Machine-learning estimates, not calculations

According to estimated r²SCAN+rVV10, monoclinic Bi2O3(010) covered by fcc Ni(111) (remark: this method failed a lab check: work of separation) has an ideal work of separation of 1.03 J m-2.

According to estimated r²SCAN+rVV10, hexagonal SrAgP(10-14) covered by bcc Mo(100) (remark: this method failed a lab check: work of separation) has an ideal work of separation of 2.46 J m-2.